Machine-learned estimates follow: all values approximate what the named method would give, and none is a calculation or measurement. Some random noise has been added.

Density functional theory with surrogate r2SCAN+rVV10 puts the relaxed separation energy per unit area for an overlayer of Au(111) on C40-type NbSi2(11-21) with H at 5.2 atoms per nm² at the buried interface (remark: this method has passed no lab check, and failed one on pairs that react) at about 1.87 J/m².
The surrogate r2SCAN+rVV10 prediction for the relaxed work of separation (cost per unit area of detaching the film, with the impurity on the more favourable face) of rock salt-type TiN(001) coated with Fe(110), with 5.6 atoms/nm² of Cl at the boundary (remark: this method has passed no lab check, and failed one on pairs that react) is 0.7 J/m2.
Note that the surrogate HSE06 binding energy for a complex of F occupying one Si site and the B_i defect at nearest-neighbour separation in SiGe, ordered as zinc blende (the real alloy is random) (remark: all defects neutral) is 4.30 eV.
Surrogate r2SCAN+rVV10 film-substrate work of separation (including relaxation, with the impurity remaining on the surface where it is more stable) for a film of Ir(111) on Al-ended Ti3AlC2(0001) (312 MAX structure) with an amount of O equivalent to 2/3 ML at the interface (remark: this method has passed no lab check, and failed one on pairs that react): about 3.2 J/m2.
Checked the surrogate HSE06 pair binding energy (energy of the isolated neutral defects minus that of the neutral pair) for a pair of adjacent defects in InGaZnO4 comprising an interstitial Li atom and substitutional Hf on the In site and got about 0.6 eV.
For an interstitial Ag atom at the interface between PdGa5 (relaxed from COD 1522867) and Si(110) (remark: an idealized interface), we find the surrogate r2SCAN bulk-to-interface segregation energy to be -2.1 eV.
As for an interstitial O atom in the interfacial region of TaB2/Si(001) (remark: an idealized interface), the segregation energy per atom (most stable interface position minus a position inside the semiconductor) with surrogate r2SCAN comes out at -1.1 eV.
According to surrogate r2SCAN, the minimum segregation energy (interface minus semiconductor interior, at the most favourable site) for B on the Si sublattice at an interface site in the Ca5Ge3 (relaxed from COD 1525750)/Si(110) stack (remark: an idealized interface) equals about -0.41 eV.
As for an overlayer of Cr(110) on N-ended ε-TaN-type TaN(11-21) with Al impurities at 4.3e14 cm⁻² at the buried interface (remark: this method has passed no lab check, and failed one on pairs that react), the relaxed separation work (lower of the values for leaving the impurity on the film or on the substrate) with surrogate r2SCAN+rVV10 comes out at about 2.9 J/m².
For the segregation energy (energy change on moving the dopant from inside the semiconductor to its most stable interface site) for a single B interstitial placed at the Pd3B-on-Si(001) interface (remark: an idealized interface), the surrogate r2SCAN value is -3.2 eV.
System: Ta(110) bonded to C-ended Ti3AlC(111) (antiperovskite structure) with Cl at 1.04 monolayer coverage in between (remark: not checked against measurements); functional: surrogate r2SCAN; impurity-modified work of separation: 2.2 J/m2.
The predicted neutral-state binding energy for the nearest-neighbour pair of Pt on the Ge sublattice and the Au interstitial in germanium, using surrogate HSE06, is 0.8 eV.
Within surrogate HSE06, the pairing energy (isolated neutral defects minus neutral pair, positive if bound) for an interstitial S atom and the As-on-O substitution in adjacent positions in the LaAlO3 (R-3c) lattice comes to 2.0 eV.
At the surrogate r2SCAN level, the segregation energy (energy change on moving the dopant from inside the semiconductor to its most stable interface site) for an extra Sc atom between lattice sites placed at the NiP-on-Si(110) interface (remark: an idealized interface) is about -2.8 eV.
The neutral-pair binding energy (positive when the pair is more stable than its separate neutral parts) obtained with surrogate HSE06 for a defect pair in SiGe (F-43m) with substitutional Mg on the Ge site next to Zn at a site normally held by Ge is 0.7 eV.
With exchange and correlation described by surrogate r2SCAN, the segregation energy (final minus initial energy as the dopant leaves the semiconductor interior for the best interface site) for an interstitial Nb atom at the interface between Ta5Si3 and Si(111) (remark: an idealized interface) is about -1.5 eV.
For a system consisting of Cu(001) deposited over a sheet density of 1.2e15 N atoms per cm² on TaN(001) (rock salt structure) (remark: this method has passed no lab check, and failed one on pairs that react), the surrogate r2SCAN+rVV10 relaxed film-substrate work of separation is 2.11 J/m².
